Al (Fm-3m), dilute Ba solute
functional: ML-r²SCAN
heat of solution with respect to the pure elemental solute: 3.25 eV

chromium metal (Cr) (I4/mmm), ruthenium dissolved at low concentration
functional: ML-r²SCAN
heat of solution with respect to the pure elemental solute: 0.29 eV

omega-hafnium, phosphorus dissolved at low concentration
functional: ML-r²SCAN
heat of solution with respect to the pure elemental solute: -0.86 eV

face-centered tetragonal indium, chromium dissolved at low concentration
functional: ML-r²SCAN
heat of solution with respect to the pure elemental solute: 0.83 eV